Within ML-r2SCAN+rVV10 with HSE06 band edges, I4/mcm CuAl2(101) on P212121 BaSiO3(001) (remark: this method failed a lab check) is found to have an electron barrier of 1.48 eV. Within ML-r2SCAN+rVV10, Sr2HgWO6(110) (Fm-3m) grown on orthorhombic MgB7(010) (remark: this method failed a lab check) is found to have a work of separation of 2.91 J/m². Within ML-r2SCAN, TaRh4Zn2 (space group Cmmm) is found to have a formation energy of -0.45 eV/atom. Rb2Na3Zn2Cl9 (space group P3m1) was studied in ML-r2SCAN, where its predicted band gap equals 4.65 eV. Within ML-HSE06, Gd3AsO3 (space group C2/m) is found to have an electronic permittivity of 6.76. Within ML-r2SCAN+rVV10, the (100) face of BiHf2O5Cl (space group P21/c) is found to have an ionization potential of 7.54 eV. Within ML-HSE06 + spin-orbit coupling, In0.25Ga0.75As/In0.0625Ga0.9375As0.75Sb0.25 grown on InP(001) (remark: this method failed a lab check) is found to have a hole barrier from the first layer into the second of -0.20 eV. Within ML-r2SCAN+rVV10, glassy silicon magnesium oxynitride (Mg/(Si+Mg) = 0.4, N/(N+O) = 0.3) (remark: a learned potential made the glass) is found to have a density of 2.83 g/cm³. Within ML-RPBE, the (112) face of V3Ni12Zn (space group P4/mmm) is found to have an adsorption energy of H by RPBE of -0.67 eV. Within ML-RPBE, the (0001) face of Sb2Te3 (space group P-3c1) is found to have an adsorption energy of CO by RPBE of 0.06 eV. Within ML-r2SCAN+rVV10, Ga(010) on SrF2(111) (fluorite structure) (remark: this method failed a lab check) is found to have a work of separation of 0.32 J/m². Within ML-r2SCAN with HSE06 band edges, a missing Np atom in Mg5Np4O15 (space group P-3m1) (remark: further charges may be stable) is found to have a transition level above valence band (+1/0) of 0.92 eV. HgGaTeS (space group Cc) was studied in an ML model of an optimally tuned hybrid with spin-orbit coupling, where its predicted band gap equals 1.33 eV. NiSc on amorphous Al2O3 was studied in ML-r2SCAN (remark: a learned potential made the glass), where its unrelaxed work of separation equals 3.20 J/m². NbAu2 on c-BN(110) was studied in ML-r2SCAN with HSE06 band edges (remark: this method failed a lab check), where its electron barrier equals 2.86 eV. Within ML-HSE06, the (102) face of EuBi2O4I (space group P4/mmm) (from the bulk band edges) is found to have an ionization potential of 6.21 eV. Mn2Ni5Al (space group I4/mmm) was studied in ML-r2SCAN, where its formation energy equals -0.33 eV/atom. InZrTaO6 (space group P-31c) was studied in ML-r2SCAN, quasi-harmonic to first order, where its mean linear thermal expansion at 300 K by r2SCAN equals 5.5 10⁻⁶/K. The (101) surface of Na2CuO2 (space group Immm) was studied in ML-r2SCAN, where its surface energy equals 0.64 J/m2. Within ML-r2SCAN, Lu7Pd6 (space group Pm-3) is found to have a resistivity at 300 K of 54 μΩ cm. Sc8Cd6Ge2Te5O15 (space group P21) was studied in ML-r2SCAN+rVV10, where its formation energy equals -2.44 eV/atom. Within ML-r2SCAN+rVV10 with HSE06 band edges, F-43m CdS(110) on Immm Li2PdO2(001) is found to have a valence offset (film less substrate) of -0.50 eV. GaAs/In0.5Al0.0625Ga0.4375Sb grown on InP0.625Sb0.375(001) was studied in ML-HSE06 + spin-orbit coupling (remark: this method failed a lab check), where its electron barrier from the first layer into the second equals 0.72 eV. The (211) face of TiTa3 (space group P4/mmm) was studied in ML-r2SCAN, where its work function equals 3.91 eV. Within ML-r2SCAN, the (010) face of ScTa6Ge (space group Cmcm) is found to have a surface energy of 1.82 J/m2. Within ML-r2SCAN, Ra3Sr2Co10O20 (space group Cmmm) (temperature: 300) is found to have a mean lattice thermal conductivity with one isotope of each element at 300 K by the Boltzmann equation in r2SCAN of 3.11 W/(m K). The (311) face of Tl2Cu2SnO4 (space group Fmm2) was studied in ML-r2SCAN, where its surface energy equals 0.38 J/m2. Within ML-r2SCAN+rVV10, bilayer ZrTeS4 (remark: this method failed a lab check) is found to have a work of separation of 0.254 J/m². The (0001) face of TlTmS2 (space group R-3m) (from the bulk band edges) was studied in ML-HSE06 (remark: 4f levels left out), where its ionization potential equals 4.06 eV. Within ML-HSE06 + spin-orbit coupling, Al0.1875Ga0.8125As0.875P0.125/Si0.5625Ge0.34375Sn0.09375 on GaAs(110) (remark: this method failed a lab check) is found to have an electron barrier from the first layer into the second of -0.31 eV. Y2Ni4Ga27 (space group P2) was studied in ML-r2SCAN, where its predicted band gap equals 0.00 eV. Within ML-r2SCAN+rVV10 with HSE06 band edges, R-3m RbLuSe2(10-14) on Fm-3m CaS(100) is found to have a valence offset (film less substrate) of 0.78 eV.